README: all listed values are machine-learned estimates of what the stated method would give and should not be cited as calculations or measurements. Some random noise has been added.

The predicted segregation energy (energy change on moving the dopant from inside the semiconductor to its most stable interface site) for the S-on-Si substitution at the boundary between Si(111) and a film of Ti5Sn3 (remark: an idealized interface), using ML-r2SCAN, is -2.3 eV.
With exchange and correlation described by ML-HSE06, the defect-pair binding energy for the C-on-O substitution and a single O vacancy on neighbouring sites in polar orthorhombic HfO2 (remark: all defects neutral) is 2.5 eV.
As for the nearest-neighbour pair of vanadium on the Si sublattice and the B_Ge substitutional defect in SiGe, the pair dissociation energy (energy needed to split the neutral pair into isolated neutral defects) with ML-HSE06 comes out at about 1.33 eV.
With the ML-r2SCAN+rVV10 functional, the work of separation after relaxation for Au(001)/Hf-ended SrHfO3(101) (orthorhombic perovskite structure) with Cr at 1.00 monolayer coverage between film and substrate (remark: this method failed a lab check: a work of adhesion's change between two substrates) works out to 1.8 J/m².
In the ML-HSE06 description of SiC (F-43m) with an extra B atom between lattice sites sitting right next to one Bi atom in place of a host C atom, the neutral-pair binding energy (positive when the pair is more stable than its separate neutral parts) is -0.36 eV.
With exchange and correlation described by ML-r2SCAN, the relaxed work of separation for lithium metasilicate-type Li2SiO3(100) covered first with 14.1 F atoms per square nanometre and then with Au(001) (remark: not checked against measurements) is 0.2 J/m2.
Based on ML-HSE06, the association energy (energy released on pairing, with all species neutral) for a pair of adjacent defects in SiGe comprising the Ru-on-Si substitution and substitutional Al on the Ge site is estimated at 0.1 eV.
Density functional theory with ML-HSE06 puts the defect-pair binding energy for interstitial S immediately neighbouring a single La atom replacing Si in Si3N4 (P63/m) (remark: all defects neutral) at 1.8 eV.
[ML-r2SCAN] The segregation energy (negative when the best interface site is more stable than a site inside the semiconductor) for the Ga_Si substitutional defect where amorphous TaYO4 meets Si(001) (remark: an idealized interface; a learned potential made the glass) is 0.0 eV.
ML-r2SCAN+rVV10 relaxed separation work for the Au(111)/Re-ended rhenium diboride-type ReB2(0001) interface with an amount of B equivalent to 1.00 ML (remark: this method has passed no lab check, and failed one on pairs that react): 3.0 J/m².
Using ML-r2SCAN, we find that the relaxed work of adhesion for an overlayer of Ru(0001) on SiO2(101) (α-cristobalite structure) with C impurities at 7.3e14 cm⁻² at the buried interface (remark: not checked against measurements) is about 0.1 J/m2.
